Machine-learning estimates, not calculations

compound  space group  system  theory  result
Si3N4  P63/m  Pd in interstitial configuration with charge +1, β-phase  surrogate r2SCAN  hopping barrier for long-range diffusion 0.35 eV
litharge-type SnO  -  mobile interstitial Zr with charge +3  ML-predicted HSE06  migration barrier 1.14 eV
MgO  Fm-3m  tin migration by the vacancy mechanism, rock-salt, on Mg's site, paired with a vacancy of Mg, charge -2  estimated r2SCAN  diffusion barrier 2.36 eV
hafnon, HfSiO4  -  +3 state of the Mn interstitial  surrogate r2SCAN  migration enthalpy 0.71 eV
C  Fd-3m  Nb_C bound to a nearest-neighbour C vacancy in the -1 charge state, diamond-cubic  estimated r2SCAN  activation energy for migration 9.04 eV
rock-salt ZrN  -  Zn_Zr-V_Zr pair  ML-r2SCAN  migration energy 3.46 eV
HfO2  Pca21  As(O) diffusing via V(O), q = +1, polar orthorhombic  ML-HSE06  migration barrier 2.07 eV
GaAs  F-43m  +4 state of the W interstitial, zinc-blende  estimated HSE06  migration enthalpy 2.02 eV
garnet Y3Al5O12  Ia-3d  interstitial vanadium diffusion, doubly positive  ML-r²SCAN  migration barrier 1.1 eV
ZnSe  F-43m  migration of interstitial sulfur, zinc-blende, charge +1  surrogate r2SCAN  kinetic barrier to long-range diffusion 0.72 eV
bixbyite Sc2O3  -  W interstitial in charge state +4  surrogate HSE06  migration enthalpy 2.34 eV
TiO2  -  F interstitial with charge +1, anatase  estimated r2SCAN  activation energy for migration 1.64 eV
ZrO2  -  Mg on interstitial sites [0], monoclinic  estimated r2SCAN  rate-limiting migration barrier 2.22 eV
CaF2  Fm-3m  Si migration by the interstitial mechanism, fluorite-type, charge +2  ML-r2SCAN  migration barrier 1.72 eV
rhombohedral YOF  -  B_Y–V_Y complex with charge -3  ML-r2SCAN  migration barrier 2.33 eV
GeO2  P42/mnm  interstitial Te diffusion, rutile, charge -2  ML-estimated HSE06  migration barrier 1.22 eV
TiN  Fm-3m  Mo_N-V_N pair, rock-salt  estimated r2SCAN  kinetic barrier to long-range diffusion 3.92 eV
4H-silicon carbide  -  vanadium hopping between interstitial positions, q = +1  ML-predicted DFT-r2SCAN  migration barrier 3.01 eV
Ru  P63/mmc  Cl migration by the vacancy mechanism, hcp, on Ru's site, paired with a vacancy of Ru  ML-estimated r2SCAN  migration energy 1.76 eV
La2O3  P-3m1  interstitial Cl atoms in the +1 charge state, hexagonal  ML-r2SCAN  migration barrier 1.2 eV
bixbyite In2O3  -  vacancy-assisted Fe on In sites (with V_In) with charge -2  ML-predicted HSE06  migration barrier 2.11 eV
fcc Ir  -  Ag_Ir with a neighbouring V_Ir  ML-r2SCAN  long-range migration barrier 2.46 eV
Al2O3  R-3c  Mn interstitial in charge state +4, corundum  ML-predicted r2SCAN  hopping barrier for long-range diffusion 3.65 eV
AlN  P63mc  Cd migration by the vacancy mechanism, wurtzite, on Al's site, paired with a vacancy of Al, charge -4  estimated r2SCAN  migration barrier 2.4 eV
bulk 2H-tungsten disulfide  -  migration of the vanadium interstitial, doubly positive  estimated r2SCAN meta-GGA  migration barrier 1.5 eV